## Er5Si3–silicon(100) interface, with interfacial S
ML-r2SCAN with HSE06 band edges results
remark: this method failed a lab check; 4f levels left out
n-type barrier height: 0.21 eV

## zirconium digermanide–aluminum nitride (10-10) interface
ML-r2SCAN with HSE06 band edges results
remark: this method failed a lab check
n-type barrier height: 2.37 eV